Estimated by a model fitted to DFT

ML-r2SCAN+rVV10 predicts that a TiO₂(112) [I4₁/amd]/cubic BaTe(100) stack has a work of separation of 0.45 J/m².
ML-r2SCAN+rVV10 predicts that Be(0001) on a fluorite-structured SrF₂(111) substrate (remark: this method failed a lab check: a work of adhesion's change between two substrates) has a work of separation of 0.46 J/m².
ML-r2SCAN+rVV10 gives an anti-Ruddlesden–Popper Ca₄Bi₂O(001)/tetragonal TmOI(001) stack a work of separation of 0.33 J/m².
ML-r2SCAN+rVV10 gives P63/mmc PtSb(10-10) on P4/nmm PbBrF(001) (remark: this method failed a lab check: work of separation) a work of separation of 0.26 J/m².
ML-r2SCAN+rVV10 predicts that a tetragonal SrGa₄(112)/cubic PbS(110) stack (remark: this method failed a lab check: work of separation) has a work of separation of 0.94 J/m².
ML-r2SCAN+rVV10 gives I4/mmm Gd2BiO2(103) on P63/mmc Ti2AlN(0001) a work of separation of 3.05 J/m².
ML-r2SCAN+rVV10 predicts that an orthorhombic InOF(011)/cubic ErAuSn(110) stack has a work of separation of 2.06 J/m².
ML-r2SCAN+rVV10 gives a L12 CuAu₃(100)/rhombohedral RbErO₂(0001) stack (remark: this method failed a lab check: work of separation) a work of separation of 0.48 J/m².
ML-r2SCAN+rVV10 predicts that an orthorhombic Zr₃AlN(021)/tetragonal Nd₂O₂Te(103) stack (remark: this method failed a lab check: work of separation) has a work of separation of 1.6 J/m².
ML-r2SCAN+rVV10 predicts that Al(111) on a Ta-terminated CuAl2-structured Ta₂B(001) substrate (remark: this method has passed no lab check, and failed one on pairs that react) has a work of separation of 3.6 J/m².
ML-r2SCAN+rVV10 gives Pd(001) on OsB2(110) (ruthenium diboride structure) (remark: this method has passed no lab check, and failed one on pairs that react) a work of separation of 4.09 J/m².
ML-r2SCAN+rVV10 predicts that a cubic VH₂(110)/fcc Ag(110) stack has a work of separation of 2.28 J/m².